Surrogate-model predictions for possibly hypothetical materials.

compound & symmetry & theory & remark & result \\
\hline
LiMoO$_3$ & #161 & ML-r²SCAN+rVV10 & - & predicted E$_{gap}$ 0.0 eV \\
amorphous Al44Ir29Ba20Hf7 oxide & - & ML-r²SCAN+rVV10 & a learned potential made the glass & ρ 5.7 g/cm^3 \\
Zn(0001) on LiYF4(101) (scheelite structure) & - & ML-r²SCAN+rVV10 with HSE06 band edges & - & barrier height Φ$_{Bn}$ 3.9 eV \\
AgIr3Ga2 & Cccm & ML-r2SCAN meta-GGA & - & intrinsic resistivity at 300 K 10 uOhm cm \\
MnFeGe$_2$(133) slab & #65 & ML-RPBE & - & RPBE adsorption energy of NH 0.0 eV \\
Al3Fe8Cu2Si3 & P4mm & ML-r2SCAN meta-GGA & - & predicted E$_{gap}$ 0.0 eV \\
ZnIn$_4$As$_4$Te & #82 & ML-r2SCAN meta-GGA & - & bulk modulus B$_0$ 55 GPa \\
a-SiO$_2$/SmO_x/a-HfO$_2$ (3.6×10¹⁴ Sm atoms/cm² in the interlayer) & - & ML-r2SCAN meta-GGA & a learned potential made the glass; this method failed a lab check; the HfO2 is largely crystalline & change in threshold voltage -0.49 V \\